| Formula | Symmetry | System | Method | Remark | Result |
|---|---|---|---|---|---|
| CsAuCd2 | R3m | - | ML-r²SCAN | - | formation enthalpy -0.22 eV atom⁻¹ |
| Si13As9 | C2/m | at 300 K | ML-r²SCAN | - | monoisotopic lattice thermal conductivity 23.3 W/m-K |
| radium magnesium tungsten oxide Ra2MgWO6 | Fm-3m | - | ML-r2SCANh | - | high-frequency dielectric constant 4.11 |
| Li3Y6ZrTi2N9O3 | R3m | - | ML-r2SCAN+rVV10 | - | conduction-band effective mass 0.58 m₀ |
| Nb9Te2H3SBr9Cl9 | P-1 | - | ML-r²SCAN | - | r2SCAN electronic dielectric constant 6.13 |
| Cs3SbS4·H2O | P21/c | - | ML-r2SCAN+rVV10 | - | formation enthalpy -1.12 eV atom⁻¹ |
| P42/mnm V8N(100) on R-3m CaCN2(01-12), fit 2 | - | - | ML-r2SCAN+rVV10 | this method failed a lab check | interfacial work of separation 1.51 J m⁻² |
| sodium holmium telluride NaHoTe2 | R-3m | (10-14) surface plane | ML-r2SCAN+rVV10 | 4f levels left out | IP 5.05 eV |
| YTa(PO4)2(SeO4) | Cc | Se_{i}, Δμ at the growth limit of lowest defect ΔHf | ML-r2SCAN+rVV10 with HSE06 band edges | further charges may be stable | midgap formation energy 2.31 eV |
| InGaTe2 | R3m | neutral Te vacancy, Te-rich | ML-r2SCAN+rVV10 | - | defect formation enthalpy ΔHf 2.15 eV |
| NdNi2Mg intermetallic | Pmma | - | ML-r²SCAN | - | electrical resistivity at 300 K 27.3 μΩ cm |
| Ni10Mo5Ru12 intermetallic | P-1 | (110) surface plane | ML-r²SCAN | - | γ_surf 2.68 J m⁻² |
| TlAlGeO4 | P31c | - | ML-r2SCAN+rVV10, averaged at 300 K | - | ⟨mh*⟩ 2.71 m₀ |
| ZrLiIr14 | Pm | - | ML-r²SCAN | - | ωp 4.33 eV |
| Y2GeSe | R-3m | (10-17) surface plane | ML-r2SCAN+rVV10 | - | γ_surf 1.11 J m⁻² |
| copper tungsten oxide Cu2WO4 | P-1 | (01-1) surface plane | ML-r²SCAN | - | γ_surf 0.38 J m⁻² |